1. largely disordered MoSr on amorphous HfO2: ML-r2SCAN (remark: a learned potential made the glass; this method failed a lab check) effective work function 3.30 eV
2. amorphous SiO2 with a Zn3Ba metal gate: ML-r2SCAN (remark: a learned potential made the glass; this method failed a lab check) effective work function 2.96 eV
3. crystalline Sc3Zr on amorphous ZrO2: ML-r2SCAN (remark: a learned potential made the glass; this method failed a lab check) effective work function 3.48 eV
4. amorphous HfO2 with a crystalline Mo3HfC4 metal gate, with 7 O/nm² at the interface: ML-r2SCAN (remark: a learned potential made the glass; this method failed a lab check) effective work function 4.30 eV
5. amorphous ZrO2 with an InSi metal gate: ML-r2SCAN (remark: a learned potential made the glass; this method failed a lab check) effective work function 4.00 eV
6. amorphous HfO2 with a largely disordered Pb3Ru metal gate, with 7 O/nm² at the interface: ML-r2SCAN (remark: a learned potential made the glass; this method failed a lab check) effective work function 4.78 eV
7. amorphous HfO2 with an Y3Nb metal gate: ML-r2SCAN (remark: a learned potential made the glass; this method failed a lab check) effective work function 3.29 eV
8. amorphous SiO2 with a largely disordered BaMg metal gate: ML-r2SCAN (remark: a learned potential made the glass; this method failed a lab check) effective work function 2.79 eV
9. amorphous HfO2 with a crystalline V3Zr metal gate: ML-r2SCAN (remark: a learned potential made the glass; this method failed a lab check) effective work function 3.59 eV
10. amorphous ZrO2 with a crystalline TiC metal gate, with 2 O/nm² at the interface: ML-r2SCAN (remark: a learned potential made the glass; this method failed a lab check) effective work function 3.58 eV
11. amorphous SiO2 with a Ba3Cd metal gate: ML-r2SCAN (remark: a learned potential made the glass; this method failed a lab check) effective work function 2.81 eV
12. SrZr on amorphous HfO2: ML-r2SCAN (remark: a learned potential made the glass; this method failed a lab check) effective work function 3.25 eV
13. amorphous HfO2 with a Nb3Bi metal gate, with 4.5 O/nm² at the interface: ML-r2SCAN (remark: a learned potential made the glass; this method failed a lab check) effective work function 4.17 eV
14. Ti3Mo on amorphous HfO2: ML-r2SCAN (remark: a learned potential made the glass; this method failed a lab check) effective work function 3.59 eV
15. amorphous HfO2 with a LaSn metal gate, with 2 O/nm² at the interface: ML-r2SCAN (remark: a learned potential made the glass; this method failed a lab check) effective work function 3.45 eV
16. amorphous HfO2 with a crystalline ReC metal gate, with 7 O/nm² at the interface: ML-r2SCAN (remark: a learned potential made the glass; this method failed a lab check) effective work function 4.68 eV
17. amorphous Al2O3 with an Al3Pd metal gate: ML-r2SCAN (remark: a learned potential made the glass; this method failed a lab check) effective work function 3.68 eV
18. amorphous HfSiO4 with a largely disordered Y3Cu metal gate, with 4.5 O/nm² at the interface: ML-r2SCAN (remark: a learned potential made the glass; this method failed a lab check) effective work function 3.70 eV
19. amorphous Al2O3 with a PtTi metal gate, with 2 O/nm² at the interface: ML-r2SCAN (remark: a learned potential made the glass; this method failed a lab check) effective work function 4.17 eV
20. crystalline Nb3TiC4 on amorphous ZrO2 with 7 O/nm² between them: ML-r2SCAN (remark: a learned potential made the glass; this method failed a lab check) effective work function 3.96 eV
21. amorphous ZrO2 with a BiNi metal gate: ML-r2SCAN (remark: a learned potential made the glass; this method failed a lab check) effective work function 4.38 eV
22. amorphous HfO2 with a Ta3Bi metal gate: ML-r2SCAN (remark: a learned potential made the glass; this method failed a lab check) effective work function 3.99 eV
23. amorphous HfSiO4 with a largely disordered Tl metal gate: ML-r2SCAN (remark: a learned potential made the glass; this method failed a lab check) effective work function 4.01 eV
24. amorphous Al2O3 with an AuRe metal gate: ML-r2SCAN (remark: a learned potential made the glass; this method failed a lab check) effective work function 4.68 eV